1. Na2ZrSnS4 [P2/c, #13]: ML-r²SCAN+rVV10 estimated electronic band gap 0.8 eV
2. Li12Ga4Ge3CO16 [P2_1/c, #14]: ML-r²SCAN hole eff. mass 10 m_0
3. Y2Zn3Ge [Pmm2, #25]: ML-r²SCAN unscreened plasma frequency 4.2 eV
4. O5H3CuIN3S [P21/c]: ML-r²SCAN+rVV10 hole eff. mass 8 m_0